film of tetragonal TaMoN(001) on cubic MgSe2(100) by ML-r2SCAN+rVV10 with HSE06 band edges (remark: this method failed a lab check) → n-type SBH 1.1 eV
Rh(111)/litharge-structured PbO(001) stack by ML-r2SCAN+rVV10 (remark: this method failed a lab check) → W_sep 1.2 J m-2